Surrogate-model predictions

estimated r2SCAN run on ZnSe in F-43m, Ti on the Zn site paired with a Zn vacancy with charge 0, zinc-blende finished: migration barrier = 1.52 eV
ML-HSE06 run on zinc-blende ZnTe, interstitial S carrying total charge 0 finished: diffusion barrier = 0.67 eV